Estimated by a model fitted to DFT

The first-neighbour pair formed by Y at a site normally held by Si and Sn on the Si sublattice in alpha-quartz SiO2 (space group P3221) was studied in ML-predicted HSE06, where its energy released by the reaction Sn_Si(0) + Y_Si(+1) → Sn_Si–Y_Si(+1) equals 0.48 eV.
Within ML-HSE06, a complex of Mg substituting for Al and substitutional Sn on the Al sublattice in θ-Al2O3 is found to have a pair binding energy (Mg_Al(0) + Sn_Al(+1) → Mg_Al–Sn_Al(+1)) of 0.15 eV.
A complex of one Co atom in an interstitial position and B at a site normally held by Si at nearest-neighbour separation in zinc-blende SiGe (space group F-43m) (an ordered alloy) was studied in ML-estimated HSE06, where its pair binding energy for a Fermi level at the conduction band's bottom equals 0.43 eV.
Within ML-predicted HSE06, an interstitial F atom and the V_Zr defect on neighbouring sites in HfZrO4 (space group Pc) (an ordered alloy) is found to have a binding energy for all-neutral constituents of 1.88 eV.
Within ML-estimated HSE06, the first-neighbour pair formed by the S vacancy and Ti occupying one W site in 2H-WS2 is found to have a binding energy (positive if they attract) (Ti_W(-1) + v_S(0) → Ti_W–v_S(-1)) of 0.34 eV.
Substitutional O on the N site paired with Te occupying one N site at nearest-neighbour distance in sinoite (Si2N2O) was studied in estimated HSE06, where its binding energy (positive if they attract) (between neutral defects) equals 2.63 eV.
Within ML-predicted HSE06, a single Cr interstitial immediately neighbouring the Li_Zr substitutional defect in monoclinic ZrO2 (space group P21/c) is found to have a binding energy (positive if they attract) (Li_Zr(-3) + Cr_i(0) → Li_Zr–Cr_i(-3)) of 0.84 eV.
A single Li interstitial directly beside Ca on the In sublattice in bixbyite In2O3 was studied in estimated HSE06, where its binding energy (positive if they attract) (Ca_In(-1) + Li_i(+1) → Ca_In–Li_i(0)) equals 0.56 eV.
Lu on Ge's site next to interstitial O in germanium was studied in ML-HSE06, where its binding energy when E_F lies at the valence band's top equals 0.96 eV.
Within estimated HSE06, a nearest-neighbor pair of a Be atom at an interstitial site and a La_Hf substitution in baddeleyite-type HfO2 is found to have a fixed-charge binding energy (q = -3) of 0.02 eV.
A Cu_i interstitial paired with interstitial fluorine in wurtzite GaN was studied in ML-estimated HSE06, where its binding energy for all-neutral constituents equals 3.45 eV.
The In_Al-Cl_i pair in zinc-blende AlAs was studied in ML-predicted HSE06, where its charge-conserving binding energy for In_Al(0) + Cl_i(+1) → In_Al–Cl_i(+1) equals 0.1 eV.
A complex of P at a site normally held by Si and the Be_i defect at nearest-neighbour separation in β-Si3N4 was studied in surrogate HSE06, where its binding energy evaluated at the conduction band's bottom equals 1.58 eV.
Within surrogate HSE06, the Cl_O-Na_Ga pair in monoclinic Ga2O3 is found to have a complex binding energy, Cl_O(+1) + Na_Ga(-2) → Cl_O–Na_Ga(-1) of 1.29 eV.
Within estimated HSE06, the V_Mo-Co_i pair in 2H-MoS2 is found to have a binding energy (attraction positive) for v_Mo(-1) + Co_i(+1) → v_Mo–Co_i(0) of 1.2 eV.
Within estimated HSE06, the first-neighbour pair formed by the C_i defect and the Ti_Si substitutional defect in silicon is found to have an equilibrium binding energy at the valence band's top of 0.7 eV.